Machine-learning estimates (not calculations).

compound & space group & case & functional & anharmonic linewidth/frequency (heat-capacity-weighted, %) \\
\hline
Al2In4Cu3Ni2Te12Au & I-4 & at 300 K & ML-r2SCAN+rVV10 & 3.5 \\